Estimated by a model fitted to DFT

## Pm-3m TbHg(111) on Im-3m Na(110)
ML-estimated r²SCAN+rVV10 results
separation work: 1 J m⁻²

## P4/mmm PdHg(110) on C2/m NbAs2(001)
ML-estimated r²SCAN+rVV10 results
separation work: 2 J m⁻²

## Nb3Au(110)/PtCoO2(0001) stack
ML-estimated r²SCAN+rVV10 results
separation work: 6.8 J m⁻²

## yttrium antimonide (100)/RbNdS2(10-14) stack
ML-estimated r²SCAN+rVV10 results
remark: this method failed a lab check: work of separation
separation work: 0.9 J m⁻²